Compound	Space group	Theory	Estimated band gap [eV]
orthorhombic Gd₃HfO₅N	Cmc2₁	ML-HSE06	3.97
Na2SrPbO4	I-42m	ML-PBE0	3.72
Si2HC2F	P-1	ML-HSE06	4.10
monoclinic Ba₂Ta₂O₇	C2/m	ML-DD-r²SCANH with spin-orbit coupling	7.45
tetragonal YbHCl	P4/nmm	ML-HSE06	2.44
orthorhombic ThTeSe	Pnma	ML-HSE06	0.60
triclinic FeNb₅O₁₄	P1	ML-HSE06	3.41
monoclinic C₁₃H₉CdNO₄	C2/c	ML-HSE06	4.24
orthorhombic RbZnAuS₂	Pbcm	ML-HSE06	3.03
hexagonal MgMoN₂	P6̄m2	ML-HSE06	1.08
hexagonal ScCoBi	P6₃mc	ML-HSE06	0.00
triclinic BaSrGeO₄	P1	ML-HSE06	5.66
trigonal NaBaInS₃	P3m1	ML-HSE06	2.07
monoclinic Tl₂Cr₂NpS₆	C2/m	ML-HSE06	1.59
triclinic GeSb₄SnO₇(BO₃)₂	P1	ML-HSE06	4.01
tetragonal Cs₂CdSnTe₄	I4̄	ML-HSE06	1.75